Machine-learning estimates, not calculations

ML-r2SCAN+rVV10 predicts that a film of SrMg(110) on AlSb(110) (remark: this method failed a lab check: work of separation) has a work of separation W_sep of 1.5 J/m2.

ML-r2SCAN+rVV10 gives a film of Cu(111) on TiSi(001) a work of separation W_sep of 2.89 J/m2.

ML-r2SCAN+rVV10 gives R-3m KDyS2(10-14) on Fm-3m Ar(111) a work of separation W_sep of 0.11 J/m2.

ML-r2SCAN+rVV10 predicts that P21212 Pd7Se4(110) on C2/c LaNbO4(110) (remark: this method failed a lab check: work of separation) has a work of separation W_sep of 1.15 J/m2.

ML-r2SCAN+rVV10 gives P4/mbm V3B2(100) on I4/mcm Pt3Ge(112) a work of separation W_sep of 5.16 J/m2.

ML-r2SCAN+rVV10 predicts that a film of PdCu3(110) on InSb(110) (remark: this method failed a lab check: work of separation) has a work of separation W_sep of 2.25 J/m2.

ML-r2SCAN+rVV10 gives Im-3m Ta(100) on P42/mnm MoO2(001) a work of separation W_sep of 3.77 J/m2.

ML-r2SCAN+rVV10 predicts that a film of SmRh(100) on BP(110) (remark: this method failed a lab check: work of separation) has a work of separation W_sep of 3.19 J/m2.

ML-r2SCAN+rVV10 gives Mo-terminated A15-type Mo3Si(110) covered by Ta(110) (remark: this method has passed no lab check, and failed one on pairs that react) a work of separation W_sep of 4.87 J/m2.

ML-r2SCAN+rVV10 predicts that a film of Bi2GeO5(110) on LiF(100) has a work of separation W_sep of 0.53 J/m2.

ML-r2SCAN+rVV10 predicts that a film of Pt2Ge(10-11) on InSb(100) (remark: this method failed a lab check: work of separation) has a work of separation W_sep of 1.72 J/m2.

ML-r2SCAN+rVV10 gives P-3m1 CaCd2P2(0001) on I41/amd ThCl4(100) a work of separation W_sep of 0.24 J/m2.

ML-r2SCAN+rVV10 predicts that a film of ScRh3(111) on LiRhO2(0001) (remark: this method failed a lab check: work of separation) has a work of separation W_sep of 1.22 J/m2.

ML-r2SCAN+rVV10 gives Li(110) on C-ended Ti3AlC(111) (antiperovskite structure) (remark: this method has passed no lab check, and failed one on pairs that react) a work of separation W_sep of 2.39 J/m2.

ML-r2SCAN+rVV10 gives Cmcm NiB(110) on I4/m Hf5Te4(110) a work of separation W_sep of 2.14 J/m2.

ML-r2SCAN+rVV10 gives a film of ScB2(11-20) on TbHg(100) a work of separation W_sep of 2.99 J/m2.

ML-r2SCAN+rVV10 predicts that a film of LaMg(100) on Cd(10-11) has a work of separation W_sep of 1.98 J/m2.

ML-r2SCAN+rVV10 predicts that a film of Cs2HgO2(001) on BaHI(001) has a work of separation W_sep of 0.16 J/m2.

ML-r2SCAN+rVV10 predicts that a film of SrMg(100) on GaAs(100) (remark: this method failed a lab check: work of separation) has a work of separation W_sep of 2.65 J/m2.

ML-r2SCAN+rVV10 predicts that a film of NdTe(100) on NbTe4(110) has a work of separation W_sep of 0.88 J/m2.

ML-r2SCAN+rVV10 gives a film of YCo5(11-21) on Al(110) a work of separation W_sep of 3.73 J/m2.

ML-r2SCAN+rVV10 gives a film of Ni(111) on Ag2BaS2(10-11) (remark: this method failed a lab check: work of separation) a work of separation W_sep of 1.4 J/m2.

ML-r2SCAN+rVV10 predicts that Cmcm CrB(010) on Fm-3m ZrC(100) has a work of separation W_sep of 3.68 J/m2.

ML-r2SCAN+rVV10 predicts that a film of ZrSiSe(001) on HfB2(11-20) has a work of separation W_sep of 1.32 J/m2.